crystal & symmetry & theory & remark & result \\
\hline
amorphous As61Al37Ti2 oxide & - & ML-HSE06 hybrid DFT & a learned potential made the glass & predicted band gap (tail states included) 4.69 eV \\
KN$_{3}$(112) [I4/mcm] with a Pd$_{4}$S(110) [P$\bar{4}$2$_{1}$c] overlayer & - & ML-r²SCAN+rVV10 with HSE06 band edges & this method failed a lab check & n-type SBH 2.96 eV \\
Ca-Y-Pd compound CaY$_{2}$Pd$_{3}$ & P4/mmm & ML-r2SCAN meta-GGA & - & G 29.9 GPa \\
rubidium lithium vanadium oxide Rb$_{2}$LiVO$_{4}$ & Cmc2$_{1}$ & ML-r2SCAN meta-GGA & - & static dielectric constant κ 7.1 \\